Values estimated by a neural network for real and hypothetical materials (not simulated directly):

Pt2RuGa (110) in Fm-3m
functional: ML-r2SCAN
E_vac − E_F: 5.02 eV

SrCu5Ga2 in Immm, Ga and Cu on each other's sites, charge: 0
functional: ML-r2SCAN
formation energy of a close antisite pair: 0.26 eV

GeTe2 in P2_1/c, Ge_{i} center, growth conditions most conducive to defect formation
functional: ML-r²SCAN+rVV10 with HSE06 band edges
remark: further charges may be stable
defect formation energy with E_F halfway between the VBM and CBM: 1.07 eV

TiNiP2 in P6_3/mmc
functional: ML-PBEsol + spin-orbit coupling
bulk resistivity at room temperature: 28.9 uOhm cm

KTa3Tl6N12 (10-14) in R3
functional: an ML model of the study of adsorption in HSE06 (starting from r²SCAN's structures)
HSE06 adsorption energy of O: 1.23 eV

PdTi gate electrode on amorphous ZrO2
functional: ML-r2SCAN
remark: a learned potential made the glass; this method failed a lab check
EWF: 3.89 eV

In0.1875Ga0.8125As0.375Sb0.625/Al0.125In0.875As on a (001) InP substrate
functional: ML-HSE06 + spin-orbit coupling
remark: this method failed a lab check
valence band offset E_v(In0.1875Ga0.8125As0.375Sb0.625) − E_v(In0.875Al0.125As): 0.56 eV

Cs3VMo2(SO4)6 in C2/m
functional: ML-r²SCAN+U+rVV10
electron band mass: 21.1 m_0